Rough figures, taken from calculations and perturbed at random.

The approximate HSE06 result for the solute partitioning energy from silicon into Si0.5Ge0.5 of As replacing Ge or Si at the interface between Si0.5Ge0.5 and the Si(111) substrate (1.95 x 10^14 cm^-2) (remark: the alloy is an ordered stand-in) is 0.09 eV.
Next is the 2D heterostructure BN/SnO, where approximate r²SCAN+rVV10 with HSE06 band edges puts the barrier height for electrons going from SnO to BN at 0.98 eV.
The value we adopt for the approximate r²SCAN minimum energy found with respect to the nearest pair for charge 0 and defect–defect distance 4.54 Å of a N–Ta defect pair (N_O–Ta_Hf) in hafnium zirconate (#7, compositionally ordered alloy) is 0.2 eV.
Here the interfacial work of separation for I41/a BaMoO4(001) covered by P4/nmm LaSF(001) is given by approximate r²SCAN+rVV10 as 0.8 J m-2.
Turning to the AlGaSb (81.25% Al)/InAsSb (37.5% Sb) heterojunction, strained to GaSb (001) (remark: a layer has next to no gap), the approximate HSE06 with spin–orbit coupling barrier height for electrons going from Al0.8125Ga0.1875Sb to InAs0.625Sb0.375 amounts to about -1.3 eV.
Modelling Ca on La's site next to N on O's site in rhombohedral LaAlO3 (R-3c) (remark: the host may rearrange around Ca_La–N_O(+1); the host may rearrange around N_O(+2)) with approximate r²SCAN, one finds that the binding energy of the complex (energy cost of separating the pair) for (Ca_La–N_O)^{+1} from Ca_La^{-1} + N_O^{+2} is 0.69 eV.
In this work, the E_seg relative to the bulk for the Ga-doped a-Ti0.50Si0.50/Si contact (sample 17, dopant on Si site 1 in plane 3, with 4 Si neighbors) at the approximate HSE06 with spin–orbit coupling level is about -0.7 eV.
Checked the approximate r²SCAN impurity transfer energy from bulk GaAs to bulk In0.5Ga0.5P for nitrogen substituted for arsenic or phosphorus at the interface between In0.5Ga0.5P and the GaAs(001) substrate (1.56 x 10^14 cm^-2) and got -0.29 eV.
The barrier height for electrons going from Si to Si0.75Ge0.25 that approximate r²SCAN assigns to the Si0.75Ge0.25-on-Si(001) heterojunction (remark: the alloy is an ordered stand-in) is -0.2 eV.
For reference, the approximate HSE06 binding energy of the complex (energy cost of separating the pair) for neutral defects for a Hf–Zr defect pair (Hf_La–Zr_La) in A-lanthanum sesquioxide (remark: a level of Hf_La(0) may be missing; a level of Zr_La(0) may be missing) is 1.20 eV.
Modelling a Cl–vacancy defect pair (Cl_O–V_O) in zinc monoxide with approximate r²SCAN, one finds that the minimum energy found with respect to the nearest pair for charge +3 and defect–defect distance 4.56 Å is about -0.12 eV.
The predicted (0/-1) thermodynamic transition level above the valence band edge for a Zr–H defect pair (Zr_Al–H_i) in corundum (aluminum(III) oxide), using approximate PBE0, is 7.26 eV.
If you need the migration barrier in the (0 0 1) plane for interstitial Ar diffusion in rhombohedral yttrium oxide fluoride (#166, neutral), approximate HSE06 gives 0.14 eV.
